Estimates from a network trained on simulations (not simulated directly):

trigonal Si$_{3}$N$_{4}$(10$\bar{1}$0)/cubic BaTe(100) stack by ML-r²SCAN+rVV10 with HSE06 band edges -> valence band offset of Si$_{3}$N$_{4}$ with respect to BaTe -1.55 eV
Pm-3m PbTiO3(100) on C2/m GaVO4(001) by ML-r²SCAN+rVV10 with HSE06 band edges -> valence band offset of PbTiO$_{3}$ with respect to GaVO$_{4}$ 1.30 eV
monoclinic LiTa$_{3}$O$_{8}$(010)/orthorhombic Na$_{3}$AgO$_{2}$(001) stack by ML-r²SCAN+rVV10 with HSE06 band edges -> valence band offset of LiTa$_{3}$O$_{8}$ with respect to Na$_{3}$AgO$_{2}$ -2.90 eV
orthorhombic SrBi$_{2}$Ta$_{2}$O$_{9}$(100)/tetragonal AlInAs$_{2}$(100) [zincblende (110)] stack by ML-r²SCAN+rVV10 with HSE06 band edges -> valence band offset of SrBi$_{2}$Ta$_{2}$O$_{9}$ with respect to AlInAs$_{2}$ -2.75 eV
tetragonal ZnF$_{2}$(110)/monoclinic Na$_{5}$NpO$_{6}$(010) stack by ML-r²SCAN+rVV10 with HSE06 band edges -> valence band offset of ZnF$_{2}$ with respect to Na$_{5}$NpO$_{6}$ -2.19 eV
hexagonal Li$_{3}$P(0001)/hexagonal Ca$_{5}$P$_{3}$O$_{12}$F(11$\bar{2}$0) stack by ML-r²SCAN+rVV10 with HSE06 band edges -> valence band offset of Li$_{3}$P with respect to Ca$_{5}$P$_{3}$O$_{12}$F 4.25 eV
orthorhombic LaOS(111)/trigonal CaMg$_{2}$Bi$_{2}$(01$\bar{1}$1) stack, lattice match 3 by ML-r²SCAN+rVV10 with HSE06 band edges -> valence band offset of LaOS with respect to CaMg$_{2}$Bi$_{2}$ -1.74 eV
cubic SrO(100)/rhombohedral Sb$_{2}$Te$_{3}$(0001) stack by ML-r²SCAN+rVV10 with HSE06 band edges -> valence band offset of SrO with respect to Sb$_{2}$Te$_{3}$ -0.62 eV
cubic CaTe(100)/tetragonal MgSb$_{2}$O$_{6}$(100) stack by ML-r²SCAN+rVV10 with HSE06 band edges -> valence band offset of CaTe with respect to MgSb$_{2}$O$_{6}$ 3.11 eV
cubic Mg$_{3}$P$_{2}$(110)/cubic Cu$_{2}$O(110) stack by ML-r²SCAN+rVV10 with HSE06 band edges -> valence band offset of Mg$_{3}$P$_{2}$ with respect to Cu$_{2}$O -0.12 eV
cubic CaS(100)/tetragonal KN$_{3}$(100) stack by ML-r²SCAN+rVV10 with HSE06 band edges -> valence band offset of CaS with respect to KN$_{3}$ 1.45 eV
tetragonal Si$_{3}$Ge(112) [diamond structure (110)]/trigonal Ba$_{3}$MgNb$_{2}$O$_{9}$(01$\bar{1}$1) stack by ML-r²SCAN+rVV10 with HSE06 band edges -> valence band offset of Si$_{3}$Ge with respect to Ba$_{3}$MgNb$_{2}$O$_{9}$ 3.29 eV
Fm-3m SrO(100) on P4/nmm CaHI(001) by ML-r²SCAN+rVV10 with HSE06 band edges -> valence band offset of SrO with respect to CaHI 1.85 eV
trigonal Cs$_{2}$PtC$_{2}$(10$\bar{1}$0)/rhombohedral KPrTe$_{2}$(0001) stack by ML-r²SCAN+rVV10 with HSE06 band edges (remark: 4f levels left out) -> valence band offset of Cs$_{2}$PtC$_{2}$ with respect to KPrTe$_{2}$ 0.59 eV
cubic La$_{2}$Zr$_{2}$O$_{7}$(110)/monoclinic Zn$_{3}$Mo$_{2}$O$_{9}$(001) stack by ML-r²SCAN+rVV10 with HSE06 band edges -> valence band offset of La$_{2}$Zr$_{2}$O$_{7}$ with respect to Zn$_{3}$Mo$_{2}$O$_{9}$ 0.04 eV
P63/mmc K3Sb(0001) on F-43m ZnSe(110) by ML-r²SCAN+rVV10 with HSE06 band edges -> valence band offset of K$_{3}$Sb with respect to ZnSe 2.36 eV
tetragonal GeO$_{2}$(100)/orthorhombic SiB$_{3}$(010) stack by ML-r²SCAN+rVV10 with HSE06 band edges -> valence band offset of GeO$_{2}$ with respect to SiB$_{3}$ -2.63 eV
rhombohedral NiBr$_{2}$(0001)/orthorhombic BaZnF$_{4}$(110) stack by ML-r²SCAN+rVV10 with HSE06 band edges -> valence band offset of NiBr$_{2}$ with respect to BaZnF$_{4}$ 1.18 eV
Cmcm Ta3N5(001) on P21/c Sr2Bi2O5(10-1) by ML-r²SCAN+rVV10 with HSE06 band edges -> valence band offset of Ta$_{3}$N$_{5}$ with respect to Sr$_{2}$Bi$_{2}$O$_{5}$ 0.97 eV
ScAs(110) (F$\bar{4}$3m)/SiC(110) (F$\bar{4}$3m) stack by ML-r²SCAN+rVV10 with HSE06 band edges -> valence band offset of ScAs with respect to SiC 0.56 eV
cubic GaSb(110)/cubic Ca$_{2}$Nb$_{2}$O$_{7}$(110) stack by ML-r²SCAN+rVV10 with HSE06 band edges -> valence band offset of GaSb with respect to Ca$_{2}$Nb$_{2}$O$_{7}$ 2.46 eV
orthorhombic MoO$_{3}$(100)/orthorhombic YCrO$_{3}$(001) stack by ML-r²SCAN+rVV10 with HSE06 band edges -> valence band offset of MoO$_{3}$ with respect to YCrO$_{3}$ -1.63 eV
rhombohedral Ga$_{7}$Te$_{10}$(01$\bar{1}$2)/NdOF(100) (P4/nmm) stack by ML-r²SCAN+rVV10 with HSE06 band edges (remark: 4f levels left out) -> valence band offset of Ga$_{7}$Te$_{10}$ with respect to NdOF 2.39 eV
tetragonal Cu$_{2}$CdGeTe$_{4}$(001)/rhombohedral B$_{6}$P(10$\bar{1}$1) stack by ML-r²SCAN+rVV10 with HSE06 band edges -> valence band offset of Cu$_{2}$CdGeTe$_{4}$ with respect to B$_{6}$P 1.69 eV